Q: What does ML-DFT (PBEsol) give for orthorhombic CaY7Hf28Zr4Bi32 (Pmma, orthorhombic)?
A: The magnetization M is 0.000 μB per atom.